Calculated results with some random noise added

approximate r²SCAN gives Cr interstitial migration in garnet Y₃Al₅O₁₂ (Ia3̄d, no. 230) (triply positive, unpaired electrons: 3) a migration barrier (in all three dimensions) of 1.36 eV.
approximate r²SCAN predicts that Zr interstitial migration in fluorite-type calcium difluoride (Fm3̄m, no. 225) (doubly positive, unpaired electrons: 2) (remark: r2SCAN's barrier changed by -0.58 eV from the smaller supercell to the larger, so it may not be converged in the cell's size; The lowest form's or the saddle's largest moves, in the smaller cell and then in HSE06, add up to over 0.8 Å, so HSE06's value is less sure) has a migration barrier (in all three dimensions) of 3.23 eV.
approximate HSE predicts that vacancy-assisted diffusion of substitutional Sn on Si sites in diamond-cubic elemental silicon (Fd3̄m, no. 227) (singly negative, unpaired electrons: 1) has a migration barrier (in all three dimensions) of 1.51 eV.
approximate r²SCAN predicts that W interstitial migration in bulk 2H-moly disulfide (P6₃/mmc, no. 194) (net charge 0, unpaired electrons: 2) (remark: r2SCAN's barrier changed by +0.12 eV from the smaller supercell to the larger, so it may not be converged in the cell's size; In r2SCAN a form with the displaced host atom further from the guest, or the host further rearranged, lies up to 0.1 eV below the lowest compact form) has a migration barrier (within the (0 0 1) plane) of 0.82 eV.
approximate r²SCAN gives Zn interstitial migration in ordered zinc-blende GeSi (F4̄3m, no. 216) (net charge 0) a migration barrier (in all three dimensions) of 1.34 eV.
approximate HSE gives Mo interstitial migration in hexagonal boron nitride (P6₃/mmc, no. 194) (doubly positive, unpaired electrons: 2) a migration barrier (within the (0 0 1) plane) of 1.86 eV.
approximate r²SCAN gives vacancy-assisted diffusion of substitutional Pd on Ni sites in fluorite-type nickel disilicide (Fm3̄m, no. 225) (remark: In r2SCAN the search met a form with two or more host atoms on other elements' sites, 2.0 eV under the path's top) a migration barrier (in all three dimensions) of 3.64 eV.
approximate r²SCAN predicts that vacancy-assisted diffusion of substitutional S on N sites in wurtzite gallium mononitride (P6₃mc, no. 186) (doubly positive) (remark: The guest and the vacancy have formal charges of one sign, so they may repel, and be kept together only by the definition) has a migration barrier (within the (0 0 1) plane) of 4.2 eV.
approximate r²SCAN predicts that vacancy-assisted diffusion of substitutional N on O sites in monoclinic zirconium(IV) oxide (P2₁/c, no. 14) (singly positive) has a migration barrier (within the (1 0 0) plane) of 2.24 eV.
approximate r²SCAN gives C interstitial migration in rhombohedral lanthanum aluminium oxide (R3̄c, no. 167) (doubly negative) a migration barrier (in all three dimensions) of 2.58 eV.
approximate r²SCAN predicts that Sn migration by the interstitial mechanism in GaAs (F-43m) (zinc-blende, charge +2) has a migration barrier (in all three dimensions) of 0.79 eV.
approximate r²SCAN gives vacancy-assisted diffusion of substitutional Ni on Be sites in wurtzite beryllium monoxide (P6₃mc, no. 186) (doubly negative, unpaired electrons: 2) a migration barrier (within the (0 0 1) plane) of 1.34 eV.